Output of a DFT surrogate.

Q: What does ML-r2SCAN with HSE06 band edges give for the CoSn2–InGaP2(110) interface (remark: this method failed a lab check)?
A: The electron injection barrier is 0.90 eV.

Q: What does ML-r2SCAN with HSE06 band edges give for the V2H–3C-SiC(110) interface (remark: this method failed a lab check)?
A: The electron injection barrier is 0.40 eV.

Task: estimate the ML-r2SCAN with HSE06 band edges result for the PdGa5–AlGaN2(0001) interface (remark: this method failed a lab check).
Answer: electron injection barrier 1.73 eV

Task: estimate the ML-r2SCAN with HSE06 band edges result for ZrOs2 on c-BN(001) (remark: this method failed a lab check).
Answer: electron injection barrier 3.61 eV